ML-r2SCAN+rVV10 gives monoclinic Cu2Hg3Se4 (No. 15) a bulk modulus of 43.7 GPa. ML-r2SCAN meta-GGA gives MgAg5Ga6 (Amm2) a bulk modulus of 78 GPa.